- CrAsO3 (chromic arsenite) (space group Pnma, #62): ML-DFT-r2SCAN shear modulus 96 GPa